Rough figures, taken from calculations and perturbed at random

The O–vacancy pair moving on the Si sublattice in SiC (space group F-43m, #216) (3C, q=0, unpaired electrons: 2) was studied in approximate HSE (remark: The search reached its limit of time before it had tried every likely hop, so a lower path is likelier than usual; In r2SCAN the search met a form with two or more host atoms on other elements' sites, 4.7 eV under the path's top; The r2SCAN search in 128 sites also met a path whose top is at only about 6.1 eV; If the spin changes on the way, to 0 unpaired electrons, the barrier in r2SCAN could be as low as 4.90 eV, or lower if opposite spins part; If the spin changes on the way, to 0 unpaired electrons, the barrier in HSE06 could be as low as 5.23 eV, or lower if opposite spins part; In r2SCAN, in the smaller cell, this record's own spin lies at only 5.03 eV at the highest saddle of the path with 0 unpaired electrons), where its migration barrier (in all three dimensions) equals 7.01 eV.

Migration of the Al interstitial in La2O3 (space group P-3m1, #164) (hexagonal, q=+3) was studied in approximate r²SCAN (remark: The lowest form distorts the whole of the smaller supercell, so paths through it had only the larger one's lighter search; The lowest form's or the saddle's largest moves, in the smaller cell and then in HSE06, add up to over 0.8 Å, so HSE06's value is less sure), where its migration barrier (within the (0 0 1) plane) equals 1.39 eV.

Within approximate r²SCAN, migration of the Zr interstitial in ordered Si0.5Ge0.5 (space group F-43m, #216) (ordered zinc-blende, q=+1, unpaired electrons: 3) (remark: If the spin changes on the way, to 1 unpaired electrons, the barrier in r2SCAN could be as low as 1.99 eV; If the spin changes on the way, to 1 unpaired electrons, the barrier in HSE06 could be as low as 2.05 eV) is found to have a migration barrier (in all three dimensions) of 2.01 eV.

Sb migration by the interstitial mechanism in InGaZnO4 (space group P2/m) (ordered crystalline, charge +5) was studied in approximate HSE (remark: In r2SCAN a form with the displaced host atom further from the guest, or the host further rearranged, lies up to 0.8 eV below the lowest compact form; The lowest form's or the saddle's largest moves, in the smaller cell and then in HSE06, add up to over 0.8 Å, so HSE06's value is less sure), where its migration barrier (along [0 1 0]) equals 2.16 eV.